Values estimated by a neural network for possibly hypothetical materials (not calculations).

Calculations on Ga<sub>4</sub>AlAgSe<sub>8</sub> (P3m1, No. 156) (at 300 kelvin) with ML-r²SCAN+rVV10 yield a median heat-carrier lifetime of 12.0 ps. Calculations on Co<sub>3</sub>NbTe<sub>2</sub> (P4/mmm, No. 123) with ML-r²SCAN yield a Debye temp. of 235 K.